ML estimates for possibly hypothetical materials (not calculations).

CIrY2Zn (P4/mmm) was studied in ML-PBEsol + spin-orbit coupling, where its electron-phonon resistivity at 300 K equals 28.2 micro-ohm cm. Within ML-r2SCAN+rVV10, glassy Nb–Te–Ta–Zn–O (16.9 at.% Nb, 8.3 at.% Te, 3.1 at.% Ta, 2.5 at.% Zn and 69.2 at.% O) (remark: a learned potential made the glass) is found to have a mass density ρ_m of 5.06 g/cm3. Within an ML model of a dielectric-dependent hybrid + spin-orbit coupling, β-AlIn0.25Ga0.75O3/β-Al1.5In0.5O3 on β-AlIn0.25Ga0.75O3(010) (remark: this method failed a lab check) is found to have a valence band offset of the first layer with respect to the second layer of 0.16 eV. Within ML-r2SCAN, AgCa6F28Rb11Zn2 (I4/mmm) is found to have a hole effective mass m_p* of 19.1 m_0. Within ML-r2SCAN, Ba2Bi2CdO12Ti3(001) (C2) is found to have a surface energy per unit area of 0.80 J m⁻². Sn on Zn's site in CdZnTe2 (P3m1) was studied in ML-r2SCAN+rVV10 with HSE06 band edges (remark: further charges may be stable), where its transition level ε(+/0) measured from the VBM equals 0.63 eV. amorphous Ta69Sc31 oxide was studied in ML-r2SCAN (remark: a learned potential made the glass), where its low-frequency dielectric constant equals 19.2. Li2MnO8Te2(1-21) (P-1) was studied in ML-r2SCAN+U, where its ionization energy equals 5.90 eV.